Estimated by a model fitted to DFT

[ML-estimated r²SCAN+rVV10] I4/mcm Ni2B(101) on Pnma NiSi(001): W_sep = 4.11 J m-2
[ML-estimated r²SCAN+rVV10] P6422 TaSi2 (0001)/I4/mcm Mo5Si3 (110): W_sep = 4.48 J m-2
[ML-estimated r²SCAN+rVV10] P4/mmm NbRu(110) on Fm-3m NdTe(100): W_sep = 2.31 J m-2
[ML-estimated r²SCAN+rVV10] Pm-3m TmTl (110)/Pm-3m YMg (100): W_sep = 1.98 J m-2